monoclinic CoSrF5 (C2/c), Co–Sr antisite pair, charge: 0
functional: ML-DFT (r2SCAN)
energy to exchange two nearby atoms: 2.7 eV

rhombohedral NaInTe2 (R-3m), Na–Te antisite pair, charge: 0
functional: ML-DFT (r2SCAN)
energy to exchange two nearby atoms: 2.4 eV

hexagonal Ru3Ge (P6_3/mmc), Ru–Ge antisite pair, charge: 0
functional: ML-DFT (r2SCAN)
energy to exchange two nearby atoms: 0.4 eV

orthorhombic Zn2SnO4 (Imma), Sn–Zn antisite pair, charge: 0
functional: ML-DFT (r2SCAN)
energy to exchange two nearby atoms: 0.5 eV